Properties predicted by machine learning for materials that may not exist (not first-principles results).

ML-r²SCAN predicts that BaIn₃Pd₁₅Sc₂Sn₃ [No. 6] has an energy of formation of -0.65 eV/atom. ML-DD-RSH-CAM predicts that N_In in Al₃InN₄ [No. 215] (remark: further charges may be stable) has a transition level above valence band (0/-1) of 3.13 eV. ML-r²SCAN+rVV10 gives melt-quenched amorphous Al₃₀.₈Y₃.₈Nb₃.₈O₆₁.₅ (remark: a learned potential made the glass) a formation energy of -3.26 eV/atom. ML-r²SCAN predicts that melt-quenched amorphous PbAsSe (atomic ratio Pb:As:Se = 51:23:26) (remark: a learned potential made the glass) has a static dielectric constant of 29.3. an ML model of a dielectric-dependent hybrid + SOC gives the β-Al₀.₅In₀.₂₅Ga₁.₂₅O₃/β-Al₀.₅Ga₁.₅O₃ heterojunction, pseudomorphic on β-Al₁.₅Ga₀.₅O₃(−201) (remark: this method failed a lab check) an electron barrier from the first layer into the second of 0.18 eV. ML-r²SCAN predicts that Sr4CaO5 [P2/m] has a mean linear thermal expansion at 300 K of 12.8 ppm/K. ML-r²SCAN predicts that GaMnPtRh(001) [No. 119] has a work function of 4.22 eV. ML-r²SCAN gives Ca₂IrO₅ [No. 146] an energy of formation of -2.05 eV/atom. ML-HSE06 gives amorphous Al53Cu39Si8 oxide (remark: a learned potential made the glass) an estimated gap with tail states of 4.34 eV. ML-r²SCAN predicts that SrSi on top of CdTe(001) has an interface energy of -1.11 J/m². ML-r²SCAN, quasi-harmonic to first order predicts that Sc2SiO5 [C2/c] has a mean linear thermal expansion at 300 K by r2SCAN of 5.1 10⁻⁶/K. ML-r²SCAN+rVV10 predicts that BaBiCSr₂ [No. 123] has an energy of formation of -0.54 eV/atom. ML-r²SCAN, quasi-harmonic to first order predicts that InScY₂ [No. 63] has a mean linear thermal expansion at 300 K by r2SCAN of 11.3 10⁻⁶/K. ML-r²SCAN gives K2MoO3S [C2/c] a mean electron mass of 3.6 m_e. ML-r²SCAN+rVV10 with HSE06 band edges predicts that Pm-3m CsPbF3(110) on C2/m SrBi2O4(100) has a valence offset (film less substrate) of 0.71 eV. ML-HSE06 on a learned potential's paths gives Ga diffusing interstitially in AsGa₄P₃ [No. 215] (ion charge: 3, path: the easiest) a migration barrier of 0.88 eV.